Predictions of a model fitted to DFT:

Task: estimate the ML-r²SCAN result for largely disordered Bi3Cu on top of HfO2, interfacial oxygen 2 nm⁻² (remark: a learned potential made the glass).
Answer: unrelaxed W_ad 1.35 J m-2

Task: estimate the ML-HSE06 result for the Te_As defect in CuAsTe2 (I-42d) (remark: further charges may be stable).
Answer: (+/0) level relative to the valence band maximum 0.32 eV